Machine-learning estimates, not calculations

surrogate r2SCAN+rVV10 predicts that Fm-3m InTe(100) grown on Pn-3m SiC₂N₄(100) (remark: this method failed a lab check: work of separation) has a work of separation (WoS) of 0.59 J m-2.
surrogate r2SCAN+rVV10 gives Fd-3m LuRh₂(111) grown on P6₃/mmc Tc(10-11) a work of separation (WoS) of 4.95 J m-2.
surrogate r2SCAN+rVV10 predicts that Fm-3m Ca(110) grown on Fm-3m PaAs(100) has a work of separation (WoS) of 1.18 J m-2.
surrogate r2SCAN+rVV10 predicts that P6₃/mmc LiNbO₂(0001) grown on R-3 NiTiO₃(0001) has a work of separation (WoS) of 2.2 J m-2.
surrogate r2SCAN+rVV10 gives Fm-3m Pb(111) grown on P6₃mc CdS(10-10) (remark: this method failed a lab check: work of separation) a work of separation (WoS) of 0.58 J m-2.
surrogate r2SCAN+rVV10 predicts that Cmcm TiSi₂(001) grown on P312 SrGeTeO₆(11-20) (remark: this method failed a lab check: work of separation) has a work of separation (WoS) of 2.27 J m-2.
surrogate r2SCAN+rVV10 predicts that P4/mmm MnIr(112) on Pbcn W2C(010) has a work of separation (WoS) of 4.57 J m-2.
surrogate r2SCAN+rVV10 gives Fm-3m Au(110) grown on P6₃mc ZnS(10-10) (remark: this method failed a lab check: work of separation) a work of separation (WoS) of 1.02 J m-2.
surrogate r2SCAN+rVV10 gives Pm-3m NdHg(110) grown on Cmc2₁ K₂Se₃(100) (remark: this method failed a lab check: work of separation) a work of separation (WoS) of 1.63 J m-2.
surrogate r2SCAN+rVV10 predicts that P6₃/mmc Hf(0001) grown on P6/mmm FeSn(10-10) has a work of separation (WoS) of 3.17 J m-2.
surrogate r2SCAN+rVV10 gives P4/mbm Nb₃B₂(110) grown on I-42d CuPN₂(101) (remark: this method failed a lab check: work of separation) a work of separation (WoS) of 3.63 J m-2.
surrogate r2SCAN+rVV10 gives Pmn2₁ Cu₂CdSiSe₄(110) grown on I4₁/amd NbBO₄(100) a work of separation (WoS) of 0.46 J m-2.